Surrogate-model predictions

m-ZrO2, Al on the Zr site next to Si substituting for Zr | ML-estimated HSE06 | charge-neutral pair binding energy 0.79 eV
crystalline InGaZnO4, with Ga and Zn ordered in rows, Al replacing a Ga atom next to Zr replacing a Zn atom | surrogate HSE06 | binding energy (positive if they attract) (Fermi level at the conduction band's bottom) 0.07 eV
α-SnO (P4/nmm), one Cr atom in an interstitial position next to Nb occupying one Sn site | ML-predicted HSE06 | binding energy (positive if they attract) (Nb_Sn(+1) + Cr_i(+2) → Nb_Sn–Cr_i(+3)) -0.26 eV
silicon, Bi at a Si site next to a Co atom at an interstitial site | ML-estimated HSE06 | binding energy of the neutral pair 0.24 eV